Estimates, from a fitted model

ML-estimated Debye temperature [K]
Ag5 Pt1 (C2/m, #12): 240
Eu1 Pd3 Si1 (P4/nmm, #129): 200
SrZn2Bi2: 180
Ho2O2Rh: 330
Ni2 Si2 Sr1: 360
Ni2 Se4 Si1: 260
La3 Na1 P6 Zn4: 320
Ba1 Ni1 S5 Tb2: 270
In1 Nb1 Ni2: 230
Al1 Pt2 Zr1 (Fm-3m, #225): 180
Pb0.81Ag0.19Se: 160
Au1 Ho1 Si1: 300
CuTe0.23Rh2Se3.77: 190
Er2 Ir22 Mg4 Mn1: 280
AgYNiS3: 260
Be2 C1 O4: 730
Mn2 O8 Se3: 290
Cd13 Na7: 190
Co1 O1 Sb1 Sm1: 290
In1 O4: 370
Ce1 Os4 Re12: 320
VSm3S4: 290
In0.85Ga0.15Se: 180
Co3 Ga7: 400